Rough figures, taken from calculations and perturbed at random

compound  symmetry  case  method  remark  result
silicon  -  germanium–vacancy pair (Ge_Si–V_Si)  approximate HSE06  the host may rearrange around Ge_Si–v_Si(-2); the host may rearrange around v_Si(-2)  E_b for (Ge_Si–V_Si) (q = -2) formed from Ge_Si (q = 0) + V_Si (q = -2) (positive means attraction) -0.11 eV
monoclinic ZrO2  P21/c  C on O's site next to Si on Zr's site  approximate HSE06  the host may rearrange around C_O–Si_Zr(+6); C_O–Si_Zr(+6) may not be converged  (4+/6+) transition level above the valence band 2.4 eV
ZnS  F-43m  H migration by the interstitial mechanism, zinc-blende, charge +1  approximate HSE06  -  3D migration barrier 0.59 eV
monoclinic IGZO  P2/m  interstitial hydrogen (H_i) diffusion, ordered crystalline, 1+ charge state  approximate HSE06  -  migration energy (E_m) parallel to [0 1 0] 0.21 eV
zinc telluride  -  interstitial antimony (Sb_i) diffusion, 1- charge state  approximate r²SCAN  The final single points moved r2SCAN's barrier by +0.14 eV, so it depends on the k-points, or on which electronic state a run finds  3D migration barrier 0.69 eV
rutile tin dioxide  P42/mnm  antimony–hydrogen complex (Sb_Sn–H_i)  approximate HSE06  -  E_b for p-type limit, E_F = E_v (positive means attraction) -0.28 eV
rutile germania  P42/mnm  fluorine–nitrogen complex (F_O–N_O)  approximate HSE06  -  E_b for (F_O–N_O) (q = 0) formed from F_O (q = +1) + N_O (q = -1) (positive means attraction) 0.81 eV
gallium phosphide  -  tellurium–vacancy complex (Te_P–V_P)  approximate HSE06  Te_P–v_P can rearrange into a lower defect  (0/2+) transition level above the valence band 0.75 eV
monoclinic hafnia  P21/c  diffusion of the Sr_Hf-V_Hf complex, monoclinic, 6- charge state  approximate r²SCAN  The guest and the vacancy have formal charges of one sign, so they may repel, and be kept together only by the definition  energy barrier for migration within the (1 0 0) plane 3.42 eV
gallium nitride  -  phosphorus–phosphorus complex (P_N–P_N)  approximate HSE06  -  E_b for (P_N–P_N) (q = 0) formed from P_N (q = 0) + P_N (q = 0) (positive means attraction) -0.04 eV
monoclinic ordered Hf0.5Zr0.5O2  Pc  fluorine–fluorine complex (F_O–F_O), alloy with ordered site occupancy  approximate HSE06  -  E_b for neutral defects (positive means attraction) 0.4 eV
hexagonal silicon carbide  P63mc  interstitial germanium (Ge_i) diffusion, 4H, 2+ charge state  approximate HSE06  -  energy barrier for migration within the (0 0 1) plane 2.37 eV
A-type lanthana  -  aluminum–oxygen complex (Al_La–O_i)  approximate HSE06  -  E_b for (Al_La–O_i) (q = +1) formed from Al_La (q = +1) + O_i (q = 0) (positive means attraction) -0.38 eV
sinoite (disilicon dinitride oxide)  -  carbon–vacancy complex (C_N–V_N)  approximate HSE06  C_N–v_N can rearrange into a lower defect; v_N can rearrange into a lower defect  E_b for (C_N–V_N) (q = +2) formed from C_N (q = +1) + V_N (q = +1) (positive means attraction) 0.69 eV
aluminum nitride  -  calcium–oxygen complex (Ca_Al–O_N)  approximate HSE06  -  E_b for (Ca_Al–O_N) (q = +1) formed from Ca_Al (q = 0) + O_N (q = +1) (positive means attraction) 0.7 eV
hexagonal silicon nitride  P63/m  interstitial hydrogen (H_i) diffusion, β-phase, 1+ charge state  approximate r²SCAN  -  migration energy (E_m) parallel to [0 0 1] 1.01 eV
bromellite (beryllium oxide)  -  beryllium-site vacancy  approximate HSE06  -  (0/+) donor level above the valence band 0.83 eV
tetragonal ordered In0.5Ga0.5As  P-4m2  diffusion of the S_As-V_As complex, ordered zinc-blende, 2+ charge state  approximate HSE06  The search reached its limit of time before it had tried every likely hop, so a lower path is likelier than usual; The guest and the vacancy have formal charges of one sign, so they may repel, and be kept together only by the definition  migration energy (E_m) parallel to [0 1 0] 1.8 eV
molybdenite (molybdenum disulphide)  P63/mmc  chlorine–fluorine complex (Cl_S–F_S)  approximate HSE06  -  E_b for (Cl_S–F_S) (q = 0) formed from Cl_S (q = 0) + F_S (q = 0) (positive means attraction) 0.25 eV
CdTe  F-43m  Ta migration by the interstitial mechanism, zinc-blende, charge +2, unpaired electrons: 3  approximate r²SCAN  The search reached its limit of time before it had tried every likely hop, so a lower path is likelier than usual; If the spin changes on the way, to 1 unpaired electrons, the barrier in r2SCAN could be as low as 0.87 eV  3D migration barrier 0.86 eV
cubic yttria  Ia-3  aluminum–vacancy complex (Al_Y–V_Y)  approximate HSE06  the host may rearrange around Al_Y–v_Y(-1)  E_b for (Al_Y–V_Y) (q = -1) formed from Al_Y (q = 0) + V_Y (q = -1) (positive means attraction) 1.12 eV
α-quartz silica  P3221  carbon–vacancy complex (C_Si–V_Si)  approximate HSE06  the host may rearrange around C_Si–v_Si(-1); C_Si–v_Si(-2) has rearranged away from the named sites; the host may rearrange around C_Si–v_Si(-2); C_Si–v_Si(-2) may not be converged; C_Si–v_Si can rearrange into a lower defect  (2−/−) double acceptor level below the conduction band 3.55 eV
hexagonal tantalum nitride  P-6m2  diffusion of the O_N-V_N complex, WC-type  approximate r²SCAN  -  energy barrier for migration within the (0 0 1) plane 4.24 eV
hexagonal boron nitride  P63/mmc  diffusion of the P_N-V_N complex, hexagonal, 1+ charge state  approximate r²SCAN  -  energy barrier for migration within the (0 0 1) plane 5.57 eV
rhombohedral LAO  R-3c  aluminum–oxygen divacancy (V_Al–V_O)  approximate HSE06  the host may rearrange around v_Al–v_O(+3); the host may rearrange around v_Al(+2); a lower state of v_Al(+2) may be missing  E_b for p-type limit, E_F = E_v (positive means attraction) 1.05 eV
β-gallium(III) oxide  C2/m  germanium–nitrogen complex (Ge_Ga–N_O)  approximate HSE06  Ge_Ga–N_O(+5) is lower with its parts further apart; Ge_Ga–N_O(+5) may not be converged; the host may rearrange around Ge_Ga–N_O(+3)  (3+/5+) transition level above the valence band 0.48 eV
bixbyite In2O3  Ia-3  Ga on In's site next to N on O's site  approximate HSE06  -  (−/0) acceptor level below the conduction band 0.84 eV
α-aluminum oxide  R-3c  yttrium–yttrium complex (Y_Al–Y_Al)  approximate HSE06  -  E_b for (Y_Al–Y_Al) (q = 0) formed from Y_Al (q = 0) + Y_Al (q = 0) (positive means attraction) 0.19 eV
GaSb  F-43m  Pt migration by the interstitial mechanism, zinc-blende, charge 0  approximate r²SCAN  -  3D migration barrier 0.73 eV
Co  P63/mmc  He migration by the interstitial mechanism, hcp  approximate r²SCAN  -  3D migration barrier 0.69 eV
gallium arsenide  -  arsenic–tin complex (As_Ga–Sn_Ga)  approximate HSE06  -  (2+/3+) triple donor level above the valence band 0.18 eV